compound  space group  functional  result
orthorhombic In4Ba5Te4S7  Imm2  ML-r²SCAN and r²SCAN+rVV10  ε(0) 12.0
TaS2 contact to ML SnO  -  ML-r²SCAN+rVV10  ideal work of separation (unrelaxed) 0.26 J m⁻²